Every entry in this file is a machine-learned estimate of what the listed functional would return, not a calculated or measured result. Some random noise has been added.

The short answer is that the ML-HSE06 binding energy (positive if they attract) (between neutral defects) for the Ni–F complex (Niᵢ–F_Ge) in Ge is about 2.2 eV.
According to ML-HSE06, the binding energy (positive if they attract) (between neutral defects) for the chromium–fluorine complex (Cr$_{\mathrm{i}}$–F$_{\mathrm{i}}$) in zinc-blende Si$_{0.5}$Ge$_{0.5}$ (chemically ordered alloy) equals 1.00 eV.
As for the (B(Ge) + Cr(Ge)) complex in zinc-blende SiGe (modeled as an ordered alloy), the binding energy (positive if they attract) (between neutral defects) with ML-HSE06 comes out at 0.4 eV.
The ML-HSE06 complex binding energy (positive means attraction) for neutral defects for Sb on Si's site next to interstitial Mn in zinc-blende SiGe (F-43m, an ordered alloy) is 0.2 eV.
The value we adopt for the ML-HSE06 E_bind (neutral defects, positive means attraction) of As on Ge's site next to Nb on Si's site in zinc-blende SiGe (F-43m, an ordered alloy) is 1.0 eV.
System: a sodium–hafnium defect pair (Na(i)–Hf(Si)) in zinc-blende SiGe (No. 216, an ordered alloy); functional: ML-HSE06; E_bind (neutral defects, energy released on pairing): 0.97 eV.
Method: ML-HSE06; property: attachment energy (one extra neutral interstitial joining a neutral cluster, positive if bound); structure: the Au_i defect held at the Zn2V complex in silicon (Si); value: 4.3 eV.
The neutral-interstitial binding energy obtained with ML-HSE06 for the Ag_i defect held at a cluster of three In substituted next to a vacancy in diamond cubic Si is 2.3 eV.
If you need the complex binding energy for neutral pair from neutral constituents (energy cost of separating the pair) for the complex formed by a substitutional Sn impurity and a substitutional Co impurity in Ge, ML-HSE06 gives about 0.33 eV.
Density functional theory with ML-HSE06 puts the association energy for neutral defects (energy released on pairing) for S on Ge's site next to interstitial Sc in zinc-blende SiGe (F-43m, an ordered alloy) at 1.71 eV.
The predicted binding energy Eb for neutral pair from neutral constituents (energy cost of separating the pair) for a Cd–Co defect pair (Cd_Ge–Co_i) in diamond-cubic Ge, using ML-HSE06, is 1.20 eV.
For the binding energy (positive if they attract) (between neutral defects) of bromine on a lattice site neighboring magnesium on a lattice site in germanium, ML-HSE06 yields 2.6 eV.
For diamond cubic silicon containing a single Pt interstitial attached to a complex of one vacancy and one Sn on adjoining lattice sites (remark: all defects neutral), the interstitial-to-cluster binding energy expected from ML-HSE06 is 4.10 eV.
